{"formula": "orthorhombic V4AuSb2", "sg": "Cmcm", "case": "v_Sb^0 center, under antimony-rich conditions", "xc": "ML-r2SCAN", "defect formation energy [eV]": 2.89}
{"formula": "hexagonal GdTc3", "sg": "P6_3/mmc", "case": "V_Tc^0 center, under technetium-rich conditions", "xc": "ML-r2SCAN", "defect formation energy [eV]": 1.72}
{"formula": "trigonal Sr2CdO3", "sg": "P-3m1", "case": "V_O^0 center, under oxygen-rich conditions", "xc": "ML-r2SCAN", "defect formation energy [eV]": 4.89}
{"formula": "rhombohedral Pr3LuO6", "sg": "R-3", "case": "V_O^0 center, under oxygen-rich conditions", "xc": "ML-r2SCAN", "defect formation energy [eV]": 6.81}
{"formula": "tetragonal CsZn4P3", "sg": "P4/mmm", "case": "V_P^0 center, under phosphorus-rich conditions", "xc": "ML-r2SCAN+rVV10", "defect formation energy [eV]": 2.29}
{"formula": "monoclinic La5Y15Al3Bi8Ru", "sg": "Pm", "case": "V_Y^0 center, under yttrium-rich conditions", "xc": "ML-r2SCAN+rVV10", "defect formation energy [eV]": 0.92}
{"formula": "tetragonal Y5Cu4In", "sg": "P4/mmm", "case": "V_Y^0 center, under yttrium-rich conditions", "xc": "ML-r2SCAN", "defect formation energy [eV]": 1.96}
{"formula": "monoclinic C6H8CaCl2As2", "sg": "P2_1/m", "case": "V_H^0 center, under hydrogen-rich conditions", "xc": "ML-r2SCAN+rVV10", "defect formation energy [eV]": 1.63}
{"formula": "trigonal KDy2PSe2", "sg": "P-3m1", "case": "V_Se^0 center, under selenium-rich conditions", "xc": "ML-r2SCAN", "defect formation energy [eV]": 4.48}
{"formula": "TaPNCl7", "sg": "P21/c", "case": "neutral Cl vacancy, Cl-rich", "xc": "ML-r2SCAN+rVV10", "defect formation energy [eV]": 2.49}
{"formula": "hexagonal Ra4Nb2O9", "sg": "P6_3/m", "case": "V_O^0 center, under oxygen-rich conditions", "xc": "ML-r2SCAN", "defect formation energy [eV]": 5.77}
{"formula": "Zn6Ga5", "sg": "C2/m", "case": "neutral Zn vacancy, Zn-rich", "xc": "ML-r2SCAN", "defect formation energy [eV]": -0.02}
{"formula": "Y5Co2Cu", "sg": "I4/mcm", "case": "neutral Co vacancy, Co-rich", "xc": "ML-r2SCAN", "defect formation energy [eV]": 0.64}
{"formula": "monoclinic Ba5P2O10", "sg": "C2/c", "case": "V_Ba^0 center, under barium-rich conditions", "xc": "ML-r2SCAN", "defect formation energy [eV]": 7.62}
{"formula": "monoclinic Bi5V2O12", "sg": "C2/m", "case": "v_O^0 center, under oxygen-rich conditions", "xc": "ML-r2SCAN+rVV10", "defect formation energy [eV]": 2.80}
{"formula": "orthorhombic In2Mo3O12 (indium molybdate)", "sg": "Pbcn", "case": "V_O^0 center, under oxygen-rich conditions", "xc": "ML-r2SCAN", "defect formation energy [eV]": 4.70}
{"formula": "rhombohedral Mg3SeO6", "sg": "R-3", "case": "V_O^0 center, under oxygen-rich conditions", "xc": "ML-r2SCAN", "defect formation energy [eV]": 3.20}
{"formula": "tetragonal Hf4Zn5Al10", "sg": "I4/m", "case": "V_Hf^0 center, under hafnium-rich conditions", "xc": "ML-PBEsol", "defect formation energy [eV]": 2.40}
{"formula": "orthorhombic ScFeB4", "sg": "Pbam", "case": "V_Sc^0 center, under scandium-rich conditions", "xc": "ML-r2SCAN", "defect formation energy [eV]": 4.86}
{"formula": "NdNiGe2", "sg": "Cmmm", "case": "neutral Ni vacancy, Ni-rich", "xc": "ML-r2SCAN", "defect formation energy [eV]": 1.29}
{"formula": "cubic Al2Si2O7", "sg": "Fd-3m", "case": "V_O^0 center, under oxygen-rich conditions", "xc": "ML-r2SCAN", "defect formation energy [eV]": 6.26}
{"formula": "Ba3Fe3CuH2O9", "sg": "P1", "case": "neutral O vacancy, O-rich", "xc": "ML-r2SCAN", "defect formation energy [eV]": 2.46}
{"formula": "monoclinic HfSnO4", "sg": "P2/c", "case": "V_O^0 center, under oxygen-rich conditions", "xc": "ML-r2SCAN", "defect formation energy [eV]": 4.71}
{"formula": "Ir5Pb4N2O20", "sg": "Imm2", "case": "neutral O vacancy, O-rich", "xc": "ML-r2SCAN", "defect formation energy [eV]": -0.01}